# Estimates from a network trained on simulations for possibly hypothetical materials (not simulated directly)

* tetragonal SrO$_{2}$ (space group I4/mmm, no. 139), strontium diffusion via vacancies, ion charge: 2, path: the easiest: ML-r2SCAN on a learned potential's paths migration barrier 1.24 eV
* ScRuN (space group P42/mmc), N migration by the vacancy mechanism, path: the easiest: ML-r2SCAN on a learned potential's paths migration barrier 2.50 eV
* rhombohedral CaZnSe$_{2}$ (space group R3m, no. 160), interstitial selenium diffusion, path: the easiest: ML-r2SCAN+rVV10 on a learned potential's paths migration barrier 0.40 eV
* monoclinic Zn$_{2}$MnYAt$_{6}$ (space group P2$_{1}$/m, no. 11), zinc diffusion via vacancies, ion charge: 2, path: the easiest: ML-r2SCAN+U on a learned potential's paths migration barrier 0.97 eV
* orthorhombic Li$_{5}$TlO$_{4}$ (space group Pmmn, no. 59), oxygen diffusion via vacancies, ion charge: -2, path: the easiest: ML-r2SCAN on a learned potential's paths migration barrier 0.85 eV
* cubic Zn$_{2}$ZrCeO$_{6}$ (space group Fm$\bar{3}$m, no. 225), interstitial zinc diffusion, ion charge: 2, path: the easiest: ML-r2SCAN on a learned potential's paths migration barrier 0.65 eV
* rhombohedral NiGeO$_{3}$ (space group R$\bar{3}$, no. 148), interstitial nickel diffusion, ion charge: 2, path: the easiest: ML-HSE06 on a learned potential's paths migration barrier 2.22 eV
* Sc8CTe4S3 (space group R-3m), Te migration by the interstitial mechanism, path: the easiest: ML-r2SCAN on a learned potential's paths migration barrier 0.54 eV
* monoclinic CaY$_{4}$O$_{7}$ (space group C2/c, no. 15), calcium diffusion via vacancies, ion charge: 2, path: the easiest: ML-r2SCAN on a learned potential's paths migration barrier 2.18 eV
* tetragonal Sr$_{3}$TaPdF$_{15}$ (space group I4/mmm, no. 139), interstitial fluorine diffusion, ion charge: -1, path: the easiest: ML-r2SCAN on a learned potential's paths migration barrier 0.56 eV
* orthorhombic La$_{5}$In$_{2}$ (space group Ibam, no. 72), indium diffusion via vacancies, path: the easiest: ML-r2SCAN on a learned potential's paths migration barrier 1.36 eV
* monoclinic Cs$_{4}$InSn$_{2}$Bi (space group C2/c, no. 15), interstitial indium diffusion, ion charge: 3, path: the easiest: ML-r2SCAN on a learned potential's paths migration barrier 0.38 eV